Estimates for ideal, clean interfaces

| Formula | Theory | Remark | W_sep [J m-2] |
|---|---|---|---|
| P63/mmc PtSn(10-11) on Fm-3m ThO2(110) | ML-estimated r2SCAN+rVV10 | this method failed a lab check: work of separation | 1.14 |
| tetragonal Ta2B (211) on β-Mo2N (101) | ML-estimated r2SCAN+rVV10 | - | 5.35 |
| CsCl-type LiTl (100) on rhombohedral B (01-12) | ML-estimated r2SCAN+rVV10 | this method failed a lab check: work of separation | 2.31 |
| hexagonal Hf (10-11) on tetragonal BiOI (001) | ML-estimated r2SCAN+rVV10 | this method failed a lab check: work of separation | 0.87 |
| β-Mo2N (001) on trigonal Ac2O3 (0001) | ML-estimated r2SCAN+rVV10 | this method failed a lab check: work of separation | 1.34 |
| cubic YH2 (110) on hexagonal PdTe (10-10) | ML-estimated r2SCAN+rVV10 | - | 1.78 |
| P6/mmm SrAg5(0001) on Pm-3m ScAl3(100) | ML-estimated r2SCAN+rVV10 | - | 2.25 |
| β-ThCl4 (101) on tetragonal AgAlSe2 (110) | ML-estimated r2SCAN+rVV10 | - | 0.46 |